Learned estimates of DFT results for known or invented materials (not calculations)

- interface of Al$_{0.125}$In$_{0.875}$As with In$_{0.25}$Al$_{0.75}$As$_{0.25}$P$_{0.75}$, strained to InP (001): ML-HSE06 + spin-orbit coupling (remark: this method failed a lab check) barrier height for electrons going from In$_{0.875}$Al$_{0.125}$As to In$_{0.25}$Al$_{0.75}$As$_{0.25}$P$_{0.75}$ 0.52 eV
- LiZrClF4 in C2/m: ML-HSE06 predicted bandgap 5.71 eV
- 1L-BiOCl/Pb(111) interface: ML-r²SCAN+rVV10 W$_{ad}$ (unrelaxed) 0.29 J m⁻²
- Mg5ZrPd6 in Immm: ML-r2SCAN ρ(300 K) 16.3 μΩ-cm
- orthorhombic perovskite KNbO$_3$(010)/cubic NaBr(100) stack: ML-r²SCAN+rVV10 (remark: this method failed a lab check) W$_{sep}$ 0.45 J m⁻²
- amorphous Se$_{53}$Sb$_{28}$Ga$_{19}$: ML-HSE06 (remark: a learned potential made the glass) predicted energy gap excluding band tails 1.97 eV
- Al(OH)3 in P212121, La on H's site: ML-HSE06 (remark: further charges may be stable) trap level E$_t$ − E$_v$ (0/-) 6.63 eV
- FeSF7 in P-3m1: ML-r²SCAN+U+rVV10 predicted bandgap 3.06 eV